Predictions of a model fitted to DFT (not calculations):

| Formula | Space group | Theory | Remark | Result |
|---|---|---|---|---|
| molybdenum germanide (MoGe) | P213, cubic | ML-r2SCAN+rVV10 | - | predicted bandgap energy 0.00 eV |
| ordered Hf2.5Zr0.5Fe2 | P4/mmm, tetragonal | ML-r2SCAN | - | plasma frequency 3.09 eV |
| monolayer MoSSe (S side down) contacted by Mg (0001) | - | ML-r2SCAN+rVV10 with HSE06 band edges | this method failed a lab check | φ_Bn 0.30 eV |
| Sr-Pd-Zn compound Sr2PdZn5 | Cmcm, orthorhombic | ML-r2SCAN | - | predicted bandgap energy 0.00 eV |